Compound & Space group & Case & Theory & Remark & Result \\
\hline
Cs3Mn4Sn3Sb5Te11 & P4mm & - & ML-HSE06 & - & estimated band gap 0.50 eV \\
Ca(HF)(AsF6)2 & P2_1/c & - & ML-r2SCAN & - & formation energy -2.57 eV per atom \\
amorphous Sn59In26Si15 oxide & - & - & ML-r2SCAN & a learned potential made the glass & static dielectric constant 13.4 \\
Ba2UO2(PO4)2 & P-1 & at T = 300 K & ML-r2SCAN & - & isotopically pure lattice thermal conductivity 1.11 W/(m K) \\
amorphous Nb16.8Hf8.1Ta3.3Ti1.8O70 & - & - & ML-r2SCAN with HSE06's shift & a learned potential made the glass; this method failed a lab check & estimated Tauc gap 4.26 eV \\
CsBi2Cl7 & P-1 & - & ML-r2SCAN+rVV10 & without LO-TO splitting & highest zone-center phonon 284 cm⁻¹ \\
TiSnSe3(001) & Pnma & from the bulk band edges & ML-r2SCAN+rVV10 & - & ionization energy 5.01 eV \\
SrLaMgIn(110) & F-43m & - & ML-r2SCAN & - & work function 3.08 eV \\